{"formula": "CdS0.875Se0.125/In0.4375Al0.4375Ga0.125P heterojunction on a (001) GaP substrate", "xc": "ML-HSE06 + SOC", "remark": "this method failed a lab check", "conduction-band offset (In0.4375Al0.4375Ga0.125P minus CdS0.875Se0.125) [eV]": 0.63}
{"formula": "HgO/In0.375Ga0.625N heterojunction on a (10−10) GaN substrate", "xc": "ML-HSE06 + SOC", "remark": "this method failed a lab check", "conduction-band offset (In0.375Ga0.625N minus HgO) [eV]": 0.30}
{"formula": "InAs/Hg0.1875Cd0.8125S on GaAs(001)", "xc": "ML-HSE06 + SOC", "remark": "this method failed a lab check", "conduction-band offset (Hg0.1875Cd0.8125S minus InAs) [eV]": -0.07}
{"formula": "In0.375Al0.5Ga0.125N/Al0.4375Ga0.5625N heterojunction on a (0001) GaN substrate", "xc": "ML-HSE06 + SOC", "remark": "this method failed a lab check", "conduction-band offset (Al0.4375Ga0.5625N minus In0.375Al0.5Ga0.125N) [eV]": 1.03}
{"formula": "InAs/Al0.25Ga0.75As0.25Sb0.75 heterojunction on a (001) InP substrate", "xc": "ML-HSE06 + SOC", "remark": "this method failed a lab check", "conduction-band offset (Al0.25Ga0.75As0.25Sb0.75 minus InAs) [eV]": 1.04}
{"formula": "In0.4375Ga0.5625As/Zn0.8125Mg0.1875Se heterojunction on a (001) GaAs substrate", "xc": "ML-HSE06 + SOC", "remark": "this method failed a lab check", "conduction-band offset (Zn0.8125Mg0.1875Se minus In0.4375Ga0.5625As) [eV]": 0.49}
{"formula": "GaAs/In0.875Al0.125P heterojunction on a (001) InP substrate", "xc": "ML-HSE06 + SOC", "remark": "this method failed a lab check", "conduction-band offset (In0.875Al0.125P minus GaAs) [eV]": 0.25}
{"formula": "Hg0.5Cd0.5Te/In0.6875Ga0.3125As on InP(001)", "xc": "ML-HSE06 + SOC", "remark": "this method failed a lab check", "conduction-band offset (In0.6875Ga0.3125As minus Hg0.5Cd0.5Te) [eV]": -0.34}